an ML model of the study of adsorption in HSE06 (starting from r2SCAN's structures) predicts that the (0001) facet of platinum zirconium nitride PtZr₄N₃ (P6₃/mmc) has an energy of adsorption of CO from the Heyd–Scuseria–Ernzerhof (HSE06) functional of -2.73 eV. ML-RPBE gives the (103) facet of yttrium zirconium nitride Y₂ZrN (Immm) a DFT-RPBE adsorption energy E_ads of O of -3.35 eV. ML-r²SCAN predicts that the (100) facet of iron germanide Fe₃Ge (Pm3̄n) has a fluorine adsorption energy calculated with the r²SCAN functional of -1.25 eV. ML-RPBE predicts that the (101) facet of gold cobalt oxide AuCo₂O₄ (P2/m) has a DFT-RPBE adsorption energy E_ads of Cl of 0.21 eV. an ML model of the study of adsorption in HSE06+D4 (starting from r2SCAN's structures) gives the (111) facet of Mn-Ni compound Mn₃Ni (Pm3̄m) a CO adsorption energy (HSE06+D4) of -1.84 eV. ML-RPBE gives the (311̄) facet of iron chromium selenide FeCr₂Se₄ (C2/m) a CH₃ adsorption energy using the revised PBE functional of Hammer, Hansen and Nørskov of 1.08 eV. an ML model of the study of adsorption in HSE06 (starting from r2SCAN's structures) gives the (211) facet of Co-Tl-In compound Co₃Tl₄In₃ (Im3̄m) an adsorption energy E_ads of N at the HSE06 level of 0.40 eV. ML-r²SCAN gives the (001) facet of Fe2 O16 Se4 Zn1 (P1̄) a ΔE_NH₃* (r2SCAN) of -1.38 eV. an ML model of the study of adsorption in HSE06+D4 (starting from r2SCAN's structures) predicts that the (101) surface of YCoGa (Pnma) has an adsorption energy of hydrogen from HSE06 with the D4 dispersion correction of -1.12 eV. ML-r²SCAN gives the (111) facet of Mg2 N1 O1 Sc6 (Fm3̄m) a ΔE_NH₂* (r2SCAN) of -2.18 eV. an ML model of the study of adsorption in HSE06+D4 (starting from r2SCAN's structures) gives the (210) facet of sodium cobalt selenide NaCo₂Se₂ (I4/mmm) an adsorption energy of hydrogen from HSE06 with the D4 dispersion correction of 0.38 eV. an ML model of the study of adsorption in HSE06 (starting from r2SCAN+rVV10's structures) gives the (011̄2) facet of I2 O9 Sr3 (R3̄c) an adsorption energy E_ads of O at the HSE06 level of 3.12 eV. an ML model of the study of adsorption in HSE06 (starting from r2SCAN's structures) predicts that the (101) facet of niobium gallium antimonide Nb₅GaSb₂ (I4/mcm) has an adsorption energy E_ads of O at the HSE06 level of -2.35 eV. ML-RPBE predicts that the (110) facet of Al4 As3 Ge1 (P4̄3m) has an OH adsorption energy using the revised PBE functional of Hammer, Hansen and Nørskov of -0.97 eV. an ML model of the study of adsorption in HSE06 (starting from r2SCAN's structures) predicts that the (10-14) surface of Fe3Ni3Zn2N2 (R-3m) has an adsorption energy E_ads of H at the HSE06 level of -0.72 eV. ML-r²SCAN predicts that the (0001) facet of V-Ag-Cu compound VAg₂Cu (R3̄m) has a ΔE_NH₃* (r2SCAN) of -0.49 eV.